Rough figures, taken from calculations and perturbed at random

[approximate DFT-HSE06] TiO2 [I41/amd], F migration by the interstitial mechanism, anatase, charge -1: E_mig for 3D diffusion = 0.24 eV
[approximate DFT-HSE06] 4H-SiC [P63mc], C on Si's site next to Cl on C's site (remark: C_Si–Cl_C can rearrange into a lower defect): binding energy (C_Si^0 + Cl_C^+2 -> (C_Si-Cl_C)^+2, positive if bound) = 2.45 eV
[approximate DFT-r2SCAN] elemental silicon, interstitial silver diffusion, q=+1: E_mig for 3D diffusion = 0.41 eV
[approximate DFT-HSE06] ordered Hf0.5Zr0.5O2 [Pc, monoclinic], La_Zr–Sc_Hf complex, alloy in an ordered configuration (remark: the host may rearrange around La_Zr–Sc_Hf(+1); the host may rearrange around La_Zr(+1)): binding energy (La_Zr^+1 + Sc_Hf^0 -> (La_Zr-Sc_Hf)^+1, positive if bound) = 1.04 eV
[approximate DFT-HSE06] alpha-aluminum(III) oxide [R-3c, rhombohedral], Hf_Al–N_O complex: binding energy (neutral defects, positive if bound) = 4.69 eV
[approximate DFT-HSE06] monoclinic HfO2 [P21/c], Ba on Hf's site next to Zr on Hf's site (remark: the host may rearrange around Ba_Hf–Zr_Hf(+1); a lower state of Ba_Hf–Zr_Hf(+1) may be missing; the host may rearrange around Ba_Hf(+1); a lower state of Ba_Hf(+1) may be missing): binding energy (Ba_Hf^+1 + Zr_Hf^0 -> (Ba_Hf-Zr_Hf)^+1, positive if bound) = 0.07 eV
[approximate DFT-HSE06] zinc-blende GaAs [F-43m], Cu on Ga's site next to Si on As's site (remark: Cu_Ga–Si_As can rearrange into a lower defect): binding energy (Cu_Ga^0 + Si_As^-1 -> (Cu_Ga-Si_As)^-1, positive if bound) = 0.38 eV
[approximate DFT-HSE06] alpha-quartz germanium(IV) oxide [P3_121, trigonal], Al_Ge–P_Ge complex: (+1/0) level relative to the valence band maximum = 0.43 eV